- CuMg$_4$O$_5$ [C2/m], (001) surface: ML-r²SCAN+U specific surface energy 1.1 J/m²
- Ge$_{20}$Sb$_{11}$S$_{69}$ glass (at.%): ML-r²SCAN+rVV10 (remark: a learned potential made the glass) gravimetric density 3.0 g/cc
- amorphous Ti86Bi14 oxide: ML-r²SCAN+rVV10 (remark: a learned potential made the glass) gravimetric density 4.8 g/cc
- amorphous Fe56B21Si15Ge8 oxide: ML-r²SCAN with HSE06's shift (remark: a learned potential made the glass; this method failed a lab check) predicted optical gap E$_{opt}$ from Tauc extrapolation 4.3 eV
- AgAuTeSe$_3$ [P2$_1$/m]: ML-r²SCAN+rVV10 Drude plasma frequency 0.3 eV
- MgAl$_2$SnAs$_4$ [I$\bar{4}$2m], (101) surface, from the bulk band edges: ML-DFT (r2SCAN) ionization potential (IP) 5.2 eV
- Co$_{83}$Si$_7$B$_{10}$ glass (at.%): ML-DFT (r2SCAN) (remark: a learned potential made the glass) gravimetric density 8.3 g/cc
- AlP(110) (F$\bar{4}$3m)/BaSe$_3$(100) (P$\bar{4}$2$_1$m): ML-r²SCAN+rVV10 with HSE06 band edges valence band step from BaSe$_3$ to AlP -0.2 eV
- Si$_{56}$Se$_{44}$ glass (at.%): ML-r²SCAN+rVV10 (remark: a learned potential made the glass) Young's modulus of elasticity 38 GPa
- La$_8$Zn$_2$Al [C2/m]: ML-DFT (r2SCAN) formation energy from the elements -0.2 eV per atom
- P63/mcm Y5Si3(10-10) on R-3m MgAl2Se4(0001): ML-r²SCAN+rVV10 (remark: this method failed a lab check) work of separation W$_{sep}$ 0.9 J/m²
- Ga$_2$O$_3$ (gallia) [C2/m], Mg on the Ga site ($\mathrm{Mg_{Ga}}$), under the most favorable growth conditions for the defect: ML-r²SCAN with HSE06 band edges (remark: further charges may be stable) midgap formation energy 1.1 eV
- Au3NbTe4 [P-43m], I on Te's site: ML-hybrid DFT (HSE06) (remark: further charges may be stable) E(+1/0) - E$_{VBM}$ 0.9 eV
- VSi$_3$Ge$_8$Te$_3$As$_9$ [Cmc2$_1$]: ML-r²SCAN+rVV10 predicted E$_{gap}$ 0.5 eV
- amorphous SiO$_2$/HfO$_2$ stack with an oxide layer whose cations are 75% germanium and 25% beryllium: ML-DFT (r2SCAN) (remark: a learned potential made the glass; this method failed a lab check; the HfO2 is largely crystalline) threshold voltage shift 0.01 V
- huntite (CaMg$_3$(CO$_3$)$_4$), Al on the Mg site ($\mathrm{Al_{Mg}}$): ML-DD-RSH-CAM (remark: further charges may be stable) E(+1/0) - E$_{VBM}$ 7.8 eV